Compound & Symmetry & Case & Theory & Remark & Result \\
\hline
MnGa₄O₈ & C2/m & Ga_Mn & ML-r²SCAN with HSE06 band edges & further charges may be stable & transition level above valence band (0/-1) 1.23 eV \\
In2AlPSe3 & Cm & (310) surface & ML-r²SCAN+rVV10 & - & surface energy 0.62 J/m² \\
TmTlO3 & R-3c & - & ML-HSE & without LO-TO splitting & highest zone-center phonon frequency 601 cm⁻¹ \\
MgTe/Hg₀.₆₈₇₅Cd₀.₃₁₂₅S₀.₆₈₇₅Te₀.₃₁₂₅ heterojunction grown on ZnTe(110) & - & - & ML-HSE06+SOC & this method failed a lab check & electron barrier from the first layer into the second -1.58 eV \\
Zr₂Rh/ZnO(10-10) interface & - & - & ML-r²SCAN & - & interface energy -4.07 J/m² \\
glassy Ge₀.₁Si₀.₁₈Te₀.₂₃Se₀.₄₉ & - & - & ML-HSE & a learned potential made the glass & estimated gap without tail states 2.04 eV \\
AlGa4Sb5 & I-4 & (120) surface & ML-r²SCAN & - & ionization potential 4.76 eV \\
glassy InMgOxNy (In:Mg = 85:15, O:N = 84:16) & - & - & ML-r²SCAN+rVV10 & a learned potential made the glass & Young's modulus 111 GPa \\